Approximate values from a learned model for known or invented materials (not calculations).

* In0.1875Ga0.8125As0.6875Sb0.3125/Al0.3125Ga0.6875As0.6875Sb0.3125 (substrate: InP(001)): ML-HSE06 with spin–orbit coupling (remark: this method failed a lab check) VBO (In0.1875Ga0.8125As0.6875Sb0.3125 relative to Al0.3125Ga0.6875As0.6875Sb0.3125) 0.13 eV
* InAlN (In content 12.5%)/CdZnO (Cd content 6.25%) (substrate: ZnO(10−10)): ML-HSE06 with spin–orbit coupling (remark: this method failed a lab check) VBO (In0.125Al0.875N relative to Cd0.0625Zn0.9375O) -0.44 eV
* SiGe (Ge content 90.625%)/Si0.875Ge0.09375Sn0.03125 (substrate: Si0.375Ge0.625(001)): ML-HSE06 with spin–orbit coupling (remark: this method failed a lab check) VBO (Si0.09375Ge0.90625 relative to Si0.875Ge0.09375Sn0.03125) 0.55 eV
* HgZnSe (Hg content 68.75%)/indium phosphide (substrate: GaSb(001)): ML-HSE06 with spin–orbit coupling (remark: this method failed a lab check) VBO (Hg0.6875Zn0.3125Se relative to InP) 0.01 eV
* Hg0.0625Zn0.375Cd0.5625S0.1875Se0.8125/In0.125Al0.875As0.5625Sb0.4375 (substrate: InAs(001)): ML-HSE06 with spin–orbit coupling (remark: this method failed a lab check) VBO (Hg0.0625Zn0.375Cd0.5625S0.1875Se0.8125 relative to In0.125Al0.875As0.5625Sb0.4375) -0.84 eV
* AlAsP (P content 81.25%)/gallium antimonide (substrate: InP(001)): ML-HSE06 with spin–orbit coupling (remark: this method failed a lab check) VBO (AlAs0.1875P0.8125 relative to GaSb) -1.41 eV
* InGaAs (In content 12.5%)/In0.125Al0.875As0.5Sb0.5 (substrate: GaAs(001)): ML-HSE06 with spin–orbit coupling (remark: this method failed a lab check) VBO (In0.125Ga0.875As relative to In0.125Al0.875As0.5Sb0.5) -0.27 eV
* InAlAs (In content 50%)/AlAsSb (Sb content 75%) (substrate: InAs(110)): ML-HSE06 with spin–orbit coupling (remark: this method failed a lab check) VBO (In0.5Al0.5As relative to AlAs0.25Sb0.75) -0.26 eV
* aluminum arsenide/In0.75Ga0.25As0.0625P0.9375 (substrate: In0.625Ga0.375P(001)): ML-HSE06 with spin–orbit coupling (remark: this method failed a lab check) VBO (AlAs relative to In0.75Ga0.25As0.0625P0.9375) -0.14 eV
* GaAsSb (Sb content 31.25%)/AlGaAs (Al content 87.5%) (substrate: Al0.9375Ga0.0625As(001)): ML-HSE06 with spin–orbit coupling (remark: this method failed a lab check) VBO (GaAs0.6875Sb0.3125 relative to Al0.875Ga0.125As) 1.00 eV
* AlGaAs (Al content 62.5%)/aluminum arsenide (substrate: InP(001)): ML-HSE06 with spin–orbit coupling (remark: this method failed a lab check) VBO (Al0.625Ga0.375As relative to AlAs) 0.23 eV
* germanium/In0.5Al0.5As0.875Sb0.125 (substrate: InP(001)): ML-HSE06 with spin–orbit coupling (remark: this method failed a lab check) VBO (Ge relative to In0.5Al0.5As0.875Sb0.125) 0.73 eV
* Si0.09375Ge0.84375Sn0.0625/InP on GaAs(001): ML-HSE06 with spin–orbit coupling (remark: this method failed a lab check) VBO (Si0.09375Ge0.84375Sn0.0625 relative to InP) 0.87 eV
* AlGaAs (Al content 81.25%)/AlGaP (Al content 87.5%) (substrate: InAs(110)): ML-HSE06 with spin–orbit coupling (remark: this method failed a lab check) VBO (Al0.8125Ga0.1875As relative to Al0.875Ga0.125P) 0.22 eV
* AlGaN (Al content 12.5%)/CdZnO (Cd content 25%) (substrate: Al0.1875Ga0.8125N(0001)): ML-HSE06 with spin–orbit coupling (remark: this method failed a lab check) VBO (Al0.125Ga0.875N relative to Cd0.25Zn0.75O) -0.31 eV
* gallium antimonide/InAsP (P content 93.75%) (substrate: InAs(001)): ML-HSE06 with spin–orbit coupling (remark: this method failed a lab check) VBO (GaSb relative to InAs0.0625P0.9375) 0.82 eV